Source of all values: a machine-learned model estimating the named method's output, not calculations or measurements. Some random noise has been added.

The ML-HSE06 binding energy for neutral pair from neutral constituents (positive if bound) for a zirconium self-interstitial neighboring an interstitial niobium atom (Zrᵢ–Nbᵢ) in monoclinic ZrO₂ (P2₁/c) is about -0.2 eV.
Within ML-HSE06, the pairing energy (neutral pair from neutral constituents, positive = bound) for a pair made of platinum at an interstitial site and hydrogen at an interstitial site (Pt<sub>i</sub>–H<sub>i</sub>) in beta-Ga<sub>2</sub>O<sub>3</sub> comes to about 1.0 eV.
The E_bind (neutral defects, positive = bound) that ML-HSE06 assigns to Hf at an interstitial site paired with a Cd substitutional on Ga in zinc blende gallium arsenide is 1.6 eV.
If you need the complex binding energy for neutral defects (positive means attraction) for the (Cl_N–Sc_i) defect complex in h-BN, ML-HSE06 gives about 2.25 eV.
The predicted complex binding energy for neutral defects (isolated defects minus complex) for the silicon–cobalt complex (Si_Al–Co_i) in wurtzite AlN (P63mc), using ML-HSE06, is about 1.1 eV.
Using ML-HSE06, we find that the E_b (> 0 is attractive) for neutral pair from neutral constituents for a Re–H defect pair (Re_Zn–H_i) in cubic zinc telluride is 1.9 eV.
Entry for Cl on O's site next to interstitial F in MgO (Fm-3m): ML-HSE06 E$_b$ for neutral defects (> 0 is attractive) = about 4.3 eV.
